Estimates for ideal, clean interfaces

Ni$_3$Ge (111) [Pm-3m] on top of Ni (111) [Fm-3m] by estimated r2SCAN+rVV10 -> W$_{sep}$ 4.5 J m⁻²
Pm-3n W(110) on Fm-3m BaF2(110) by estimated r2SCAN+rVV10 (remark: this method failed a lab check: work of separation) -> W$_{sep}$ 0.8 J m⁻²
OsAl$_2$ (001) [I4/mmm] on top of InAs (100) [F-43m] by estimated r2SCAN+rVV10 -> W$_{sep}$ 1.8 J m⁻²
LaS (100) [Fm-3m] on top of Pb$_2$O$_3$ (10-1) [P2$_1$/c] by estimated r2SCAN+rVV10 (remark: this method failed a lab check: work of separation) -> W$_{sep}$ 3.9 J m⁻²
Im-3m W(110) on Fd-3m LuIr2(110) by estimated r2SCAN+rVV10 -> W$_{sep}$ 5.1 J m⁻²
Nb$_3$Si (100) [P4$_2$/n] on top of TaNi$_3$ (001) [Pmmn] by estimated r2SCAN+rVV10 -> W$_{sep}$ 4.3 J m⁻²
RuAl (110) [Pm-3m] on top of Mo$_2$GaC (0001) [P6$_3$/mmc] by estimated r2SCAN+rVV10 -> W$_{sep}$ 5.3 J m⁻²
P21/c Pd7Se2(001) on P-31m PbSb2O6(10-12) by estimated r2SCAN+rVV10 (remark: this method failed a lab check: work of separation) -> W$_{sep}$ 1.2 J m⁻²